Rough figures, taken from calculations and perturbed at random.

Evaluating the GB segregation energy E_seg per defect for a Σ5 twist (100) grain boundary in Cu with S in hole 2 and S in hole 3 and C for its roomy atom and its tight atom taken out with approximate r²SCAN (VASP, on a learned potential's structure, cutoff ev: 450, mesh ang: 32) gives -0.31 eV.
The approximate r2SCAN value of the GB segregation energy E_seg per defect for a Σ = 13 (134) boundary in molybdenum modeled in a cell enlarged 2-fold with an atom missing from the crowded site is about -0.2 eV.
Our approximate HSE06 (Ansatz, on a learned potential's structure, coarse mesh) estimate of the GB segregation energy E_seg per defect for the Σ13(510) boundary of Mo with C occupying interstitial position 1 is about -2.87 eV.
Approximate r2SCAN predicts the GB segregation energy E_seg per defect for a (10-11) grain boundary in ruthenium with phosphorus occupying interstitial position 2 to be about -0.1 eV.
The approximate r²SCAN (VASP, on a learned potential's structure, coarse mesh) GB segregation energy E_seg per defect for a (21-30) grain boundary in Ru, second form, with its tight atom taken out is -0.90 eV.
What does approximate r²SCAN (Ansatz, on a learned potential's structure, mesh ang: 32) give for the GB segregation energy E_seg per defect of a Σ5(310) grain boundary in Ir with Cl for its roomy atom? about -3.01 eV.
For the W Σ9(114) grain boundary with O at interstitial site 1 (2× supercell), we find the approximate r²SCAN (Ansatz, on a learned potential's structure, mesh ang: 32, spin orbit: True) GB segregation energy E_seg per defect to be -2.80 eV.
We report the approximate r2SCAN GB segregation energy E_seg per defect for a Σ13(134) grain boundary in Cu with S for its roomy atom as -0.76 eV.
For the GB segregation energy E_seg per defect for a Σ3(112) twin boundary in Ir with S occupying interstitial position 1, the approximate r²SCAN (VASP, on a learned potential's structure, coarse mesh) value is about -0.43 eV.
If approximate r²SCAN (Ansatz, on a learned potential's structure, coarse mesh) is used for Mo Σ9(221) GB + V_Mo (loose site), the resulting GB segregation energy E_seg per defect is about -0.12 eV.
The approximate r2SCAN value of the GB segregation energy E_seg per defect for the Σ13(510) boundary of Mo with C segregated to both interstitial position 1 and the spacious substitutional site is -0.92 eV.
This section concerns a Σ9(221) grain boundary in Rh with H in hole 1 and S in hole 3 and H for its roomy atom and P for its tight atom, whose GB segregation energy E_seg per defect in approximate r²SCAN (VASP, on a learned potential's structure, cutoff ev: 450, mesh ang: 32, semicore: True) is -1.03 eV.
